Calculated results with some random noise added

approximate HSE06 predicts that carbon substituting for oxygen paired with a sulfur atom occupying an oxygen site in alpha-quartz SiO2 [P3221] has a pair binding energy at total charge +1 of 2.56 eV.
approximate HSE06 predicts that the Ca-on-Al substitution next to the V_Al defect in α-Al2O3 (remark: Ca_Al–v_Al(0) can rearrange into a lower defect; Ca_Al–v_Al can rearrange into a lower defect; v_Al can rearrange into a lower defect) has a binding energy (positive if they attract) (between neutral defects) of 1.31 eV.
approximate HSE06 predicts that Sr on La's site next to Sr on La's site in rhombohedral LaAlO3 [R-3c] has a binding energy of the pair in charge state -2 of -0.05 eV.
approximate HSE06 gives the Sn_Ga-Sn_Ga complex in crystalline InGaZnO4, with Ga and Zn ordered in rows a binding energy associated with Sn_Ga(+1) + Sn_Ga(+1) → Sn_Ga–Sn_Ga(+2) of -0.28 eV.
approximate HSE06 gives a vacant Zn site and a vacancy on the Zn sublattice side by side in wurtzite ZnO an association energy for v_Zn(-2) + v_Zn(-1) → v_Zn–v_Zn(-3) of 0.41 eV.
approximate DFT-HSE06 predicts that chlorine at the carbon position neighboring vanadium at the silicon position in 4H-SiC has an Eb (energy released on pairing) for Cl_C^0 + vanadium_Si^- -> (Cl_C–vanadium_Si)^- of 1.76 eV.
approximate HSE06 predicts that Ta on Hf's site next to Y on Hf's site in HfO2 [Pca21] has a binding energy (positive if they attract) (Ta_Hf(+1) + Y_Hf(0) → Ta_Hf–Y_Hf(+1)) of 0.16 eV.
approximate HSE06 gives Hf substituting for Zr paired with the Ta_Zr substitutional defect at nearest-neighbour distance in m-ZrO2 a binding energy (attraction positive) for Hf_Zr(0) + Ta_Zr(0) → Hf_Zr–Ta_Zr(0) of -0.22 eV.